Wherever a method is named below, the value is a machine-learned estimate of what it would give, not a calculation or measurement. Some random noise has been added.

Modelling the Tl(0001)/Ti-ended Ti2AlC(0001) (211 MAX structure) interface with Al at an areal density of 11.0 nm^-2 (remark: not checked against measurements) with surrogate r2SCAN, one finds that the relaxed separation work (lower of the values for leaving the impurity on the film or on the substrate) is about 1.3 J/m2.
System: the F_i defect placed at the Au3Cu (relaxed from COD 1510492)-on-Si(001) interface (remark: an idealized interface); functional: surrogate r2SCAN; segregation energy: -0.57 eV.
In this work, the defect-defect binding energy for Pd at a site normally held by Si immediately neighbouring substitutional B in silicon (remark: all defects neutral) at the surrogate HSE06 level is 0.3 eV.
Surrogate HSE06 predicts the pair binding energy for the nearest-neighbour pair of the Mo_Si substitutional defect and Mo at a site normally held by Si in silicon (remark: all defects neutral) to be 1.2 eV.
In the surrogate r2SCAN description of CuPd(110) on PtCoO2(11-20) (delafossite structure) with an amount of N equivalent to 1/2 ML trapped beneath the film (remark: not checked against measurements), the work of adhesion (energy per area to part the interface into relaxed surfaces, leaving the impurity where the energy is lower) is about 0.6 J/m2.
Q: What is the surrogate r2SCAN+rVV10 interfacial work of separation for CoAl(110) on MoB2(10-14) (rhombohedral MoB2 structure) with 7.1e14 atoms/cm² of N where the two meet (remark: this method has passed no lab check, and failed one on pairs that react)? A: 3.05 J/m2.
The relaxed adhesion energy (work per area to split the interface, minimized over which surface keeps the impurity) obtained with surrogate r2SCAN for orthorhombic perovskite-type LaScO3(100) coated with Al(001), with B at a coverage of 1.00 ML at the boundary (remark: not checked against measurements) is 1.4 J/m².
For Ge substituting for Si placed at the Rh2Sn-on-Si(111) interface (remark: an idealized interface), the segregation energy per atom (most stable interface position minus a position inside the semiconductor) at the surrogate r2SCAN level of theory is 0.1 eV.
Based on surrogate HSE06, the defect-pair binding energy for the In monovacancy and an interstitial Cl atom on neighbouring sites in zinc-blende InP (remark: all defects neutral) is estimated at 2.4 eV.
System: NiAl(110) in contact with CuAl2-type Ni2B(112) across an interface containing N at a dose of 3.5e14 cm^-2 (remark: this method has passed no lab check, and failed one on pairs that react); functional: surrogate r2SCAN+rVV10; work of separation after relaxation: 3.10 J/m².
Surrogate HSE06 | Cl substituting for O next to the Te_O substitutional defect in bixbyite Sc2O3 (remark: all defects neutral) | defect-defect binding energy | -0.3 eV
For the pair binding energy (neutral charge states, negative if unbound) of a pair of adjacent defects in AlN (P63mc) comprising a single Mo interstitial and a single Mo interstitial, surrogate HSE06 yields 2.9 eV.
Question: For the defect in Si (Fd-3m) made by adding an extra Hf atom between lattice sites to a vacant site bordered by three C in substitutional positions, what is the sequential binding energy (energy with which the preformed neutral cluster holds one further neutral interstitial) in surrogate HSE06? Answer: about 5.83 eV.
The surrogate HSE06 value of the binding energy (neutral pair relative to its separate neutral parts, positive if bound) for the nearest-neighbour configuration of substitutional Pd on the W site and Pd substituting for W in bulk 2H-WS2 is about 1.1 eV.
Q: What is the surrogate HSE06 binding energy (drop in energy from two distant neutral defects to one neutral pair) for Au substituting for Ga and a vacancy left by a missing N atom side by side in GaN? A: 5.5 eV.
Note on a defect pair in Ge (Fd-3m) with interstitial B next to the B_i defect: neutral complex binding energy with surrogate HSE06 is 2.8 eV.
Evaluating the work of separation for Mo(110)/Si-ended CoSi(111) (FeSi structure) with 8.0e14 N atoms per square centimetre between film and substrate (remark: not checked against measurements) with surrogate r2SCAN gives 2.39 J/m².
